Estimated by a model fitted to DFT

Within ML-r2SCAN+rVV10, Ta (110) [Im-3m]/LuPO4 (110) [I4_1/amd] (remark: this method failed a lab check: work of separation) is found to have an interface separation energy of 1.41 J m-2.
LaRh2 (100) [Fd-3m]/Cu3Au (100) [Pm-3m] was studied in ML-r2SCAN+rVV10, where its interface separation energy equals 3.5 J m-2.
I4/mmm TiH2(101) on P-31m SrSb2O6(11-20) was studied in ML-r2SCAN+rVV10 (remark: this method failed a lab check: work of separation), where its interface separation energy equals 2.61 J m-2.
Within ML-r2SCAN+rVV10, MnPt (001) [P4/mmm]/MgSe (100) [Fm-3m] (remark: this method failed a lab check: work of separation) is found to have an interface separation energy of 1.6 J m-2.